Surrogate-model predictions

[ML-HSE06+SOC] GaP0.6875As0.3125/GaP0.125As0.875 heterojunction, pseudomorphic on Si(110) (remark: this method failed a lab check): valence band offset (GaAs0.3125P0.6875 relative to GaAs0.875P0.125) = -0.38 eV
[ML-HSE06+SOC] AlSb0.125P0.875/AlP0.1875As0.8125 heterojunction, pseudomorphic on Al0.8125Ga0.1875P(001) (remark: this method failed a lab check): valence band offset (AlP0.875Sb0.125 relative to AlAs0.8125P0.1875) = 0.01 eV
[ML-HSE06+SOC] Zn0.3125Mg0.6875S0.0625Se0.9375/GaSb0.5As0.5 heterojunction, pseudomorphic on GaAs(001) (remark: this method failed a lab check): valence band offset (Zn0.3125Mg0.6875S0.0625Se0.9375 relative to GaAs0.5Sb0.5) = -2.11 eV
[ML-HSE06+SOC] GaP0.5625As0.4375/AlSb0.625P0.375 heterojunction, pseudomorphic on In0.625Ga0.375P(001) (remark: this method failed a lab check): valence band offset (GaAs0.4375P0.5625 relative to AlP0.375Sb0.625) = -0.29 eV
[ML-HSE06+SOC] Ga0.1875Al0.8125As/In0.5625Al0.4375As0.0625P0.9375 heterojunction, pseudomorphic on GaAs(001) (remark: this method failed a lab check): valence band offset (Al0.8125Ga0.1875As relative to In0.5625Al0.4375As0.0625P0.9375) = 0.20 eV
[ML-HSE06+SOC] Al0.125In0.875As/Ge0.6875Si0.3125 heterojunction, pseudomorphic on ZnTe(001) (remark: this method failed a lab check): valence band offset (In0.875Al0.125As relative to Si0.3125Ge0.6875) = -0.60 eV
[ML-HSE06+SOC] Sn0.125Ge0.875/Ge0.8125Si0.1875 heterojunction, pseudomorphic on Si0.25Ge0.75(001) (remark: this method failed a lab check): valence band offset (Ge0.875Sn0.125 relative to Si0.1875Ge0.8125) = 0.46 eV
[ML-HSE06+SOC] Si0.875Ge0.03125Sn0.09375/Si0.125Ge0.75Sn0.125 heterojunction, pseudomorphic on Ge(110) (remark: this method failed a lab check): valence band offset (Si0.875Ge0.03125Sn0.09375 relative to Si0.125Ge0.75Sn0.125) = -0.57 eV
[ML-HSE06+SOC] Al0.3125In0.6875P/Ga0.875In0.125As heterojunction, pseudomorphic on In0.9375Ga0.0625As(110) (remark: this method failed a lab check): valence band offset (In0.6875Al0.3125P relative to In0.125Ga0.875As) = -0.55 eV
[ML-HSE06+SOC] In0.5625Ga0.4375As/In0.6875Ga0.3125P on InP(110) (remark: this method failed a lab check): valence band offset (In0.5625Ga0.4375As relative to In0.6875Ga0.3125P) = 0.36 eV
[ML-HSE06+SOC] In0.75Ga0.25As/Al0.375Ga0.625As0.625Sb0.375 on In0.375Al0.625As(001) (remark: this method failed a lab check): valence band offset (In0.75Ga0.25As relative to Al0.375Ga0.625As0.625Sb0.375) = -0.07 eV
[ML-HSE06+SOC] gallium antimonide/Ga0.75Al0.25Sb heterojunction, pseudomorphic on InP0.25Sb0.75(001) (remark: this method failed a lab check): valence band offset (GaSb relative to Al0.25Ga0.75Sb) = 0.12 eV
[ML-HSE06+SOC] Al0.875Ga0.125As0.3125P0.6875/Ga0.1875Al0.8125As heterojunction, pseudomorphic on GaP(110) (remark: this method failed a lab check): valence band offset (Al0.875Ga0.125As0.3125P0.6875 relative to Al0.8125Ga0.1875As) = -0.52 eV
[ML-HSE06+SOC] GaAs0.3125Sb0.6875/Al0.4375Ga0.5625As on InP(001) (remark: this method failed a lab check): valence band offset (GaAs0.3125Sb0.6875 relative to Al0.4375Ga0.5625As) = 0.66 eV
[ML-HSE06+SOC] In0.75Ga0.25As0.6875P0.3125/In0.1875Ga0.8125As0.375Sb0.625 heterojunction, pseudomorphic on GaSb(001) (remark: this method failed a lab check): valence band offset (In0.75Ga0.25As0.6875P0.3125 relative to In0.1875Ga0.8125As0.375Sb0.625) = -0.42 eV
[ML-HSE06+SOC] Al0.75In0.25Sb/Zn0.75Hg0.25Te heterojunction, pseudomorphic on GaSb(110) (remark: this method failed a lab check): valence band offset (In0.25Al0.75Sb relative to Hg0.25Zn0.75Te) = 0.36 eV